# Surrogate-model predictions

[ML-r2SCAN with HSE06's shift] amorphous boron silicon aluminum oxide (Si/(B+Si+Al) = 0.32, Al/(B+Si+Al) = 0.19) (remark: a learned potential made the glass; this method failed a lab check): predicted Tauc gap = 7.45 eV
[ML-r2SCAN with HSE06's shift] amorphous SiCaON (28.9 at.% Si, 16.3 at.% Ca, 16.5 at.% O and 38.4 at.% N) (remark: a learned potential made the glass; this method failed a lab check): predicted Tauc gap = 4.56 eV
[ML-r2SCAN with HSE06's shift] amorphous BSiYTaON (13.3 at.% B, 11 at.% Si, 10.6 at.% Y, 4.3 at.% Ta, 45.7 at.% O and 15.2 at.% N) (remark: a learned potential made the glass; this method failed a lab check): predicted Tauc gap = 4.33 eV
[ML-r2SCAN with HSE06's shift] amorphous phosphorus silicon oxide (P0.91Si0.09O2.455) (remark: a learned potential made the glass; this method failed a lab check): predicted Tauc gap = 7.28 eV
[ML-r2SCAN with HSE06's shift] amorphous B-La-O (cation ratio B:La = 52:48) (remark: a learned potential made the glass; this method failed a lab check): predicted Tauc gap = 6.12 eV
[ML-r2SCAN with HSE06's shift] amorphous Ti60N40 oxide (remark: a learned potential made the glass; this method failed a lab check): predicted Tauc gap = 3.85 eV
[ML-r2SCAN with HSE06's shift] amorphous Si-S-Te-Se (23 at.% S, 19 at.% Te and 11 at.% Se, balance Si) (remark: a learned potential made the glass; this method failed a lab check): predicted Tauc gap = 1.78 eV
[ML-r2SCAN with HSE06's shift] amorphous Nb48Ta23Te17Ti12 oxide (remark: a learned potential made the glass; this method failed a lab check): predicted Tauc gap = 4.00 eV
[ML-r2SCAN with HSE06's shift] amorphous Ge-As-Se-Te (23 at.% As, 23 at.% Se and 19 at.% Te, balance Ge) (remark: a learned potential made the glass; this method failed a lab check): predicted Tauc gap = 0.70 eV
[ML-r2SCAN with HSE06's shift] amorphous S-Al-As (27 at.% Al and 11 at.% As, balance S) (remark: a learned potential made the glass; this method failed a lab check): predicted Tauc gap = 2.68 eV
[ML-r2SCAN with HSE06's shift] amorphous Te-Ge-Se (13 at.% Ge and 12 at.% Se, balance Te) (remark: a learned potential made the glass; this method failed a lab check): predicted Tauc gap = 0.65 eV
[ML-r2SCAN with HSE06's shift] amorphous Co56Hf44 oxide (remark: a learned potential made the glass; this method failed a lab check): predicted Tauc gap = 4.09 eV
[ML-r2SCAN with HSE06's shift] amorphous Hf4Ta (remark: a learned potential made the glass; this method failed a lab check): predicted Tauc gap = 2.63 eV
[ML-r2SCAN with HSE06's shift] amorphous zinc gallium silicon oxide (Ga/(Zn+Ga+Si) = 0.35, Si/(Zn+Ga+Si) = 0.18) (remark: a learned potential made the glass; this method failed a lab check): predicted Tauc gap = 3.29 eV
[ML-r2SCAN with HSE06's shift] amorphous Ti-Hf-O (cation ratio Ti:Hf = 64:36) (remark: a learned potential made the glass; this method failed a lab check): predicted Tauc gap = 4.12 eV
[ML-r2SCAN with HSE06's shift] amorphous SiAlCaON (24.2 at.% Si, 15.5 at.% Al, 5.9 at.% Ca, 8.2 at.% O and 46.2 at.% N) (remark: a learned potential made the glass; this method failed a lab check): predicted Tauc gap = 4.47 eV
[ML-r2SCAN with HSE06's shift] amorphous Hf55Al45 oxynitride with 33% N (remark: a learned potential made the glass; this method failed a lab check): predicted Tauc gap = 3.90 eV
[ML-r2SCAN with HSE06's shift] amorphous silicon tantalum hafnium oxide (Ta/(Si+Ta+Hf) = 0.34, Hf/(Si+Ta+Hf) = 0.15) (remark: a learned potential made the glass; this method failed a lab check): predicted Tauc gap = 5.19 eV
[ML-r2SCAN with HSE06's shift] amorphous AlCaSiON (17.7 at.% Al, 12.3 at.% Ca, 11.1 at.% Si, 54.8 at.% O and 4.1 at.% N) (remark: a learned potential made the glass; this method failed a lab check): predicted Tauc gap = 5.60 eV
[ML-r2SCAN with HSE06's shift] amorphous Sb22As20Te58 (remark: a learned potential made the glass; this method failed a lab check): predicted Tauc gap = 0.63 eV
[ML-r2SCAN with HSE06's shift] amorphous Ta69La17Si14 oxide (remark: a learned potential made the glass; this method failed a lab check): predicted Tauc gap = 4.86 eV
[ML-r2SCAN with HSE06's shift] amorphous aluminum zirconium hafnium silicon oxide (Zr/(Al+Zr+Hf+Si) = 0.25, Hf/(Al+Zr+Hf+Si) = 0.19, Si/(Al+Zr+Hf+Si) = 0.15) (remark: a learned potential made the glass; this method failed a lab check): predicted Tauc gap = 5.55 eV
[ML-r2SCAN with HSE06's shift] amorphous zirconium hafnium silicon aluminum oxide (Hf/(Zr+Hf+Si+Al) = 0.34, Si/(Zr+Hf+Si+Al) = 0.18, Al/(Zr+Hf+Si+Al) = 0.05) (remark: a learned potential made the glass; this method failed a lab check): predicted Tauc gap = 5.36 eV
[ML-r2SCAN with HSE06's shift] amorphous B-Se-Ta (28 at.% Se and 8 at.% Ta, balance B) (remark: a learned potential made the glass; this method failed a lab check): predicted Tauc gap = 2.30 eV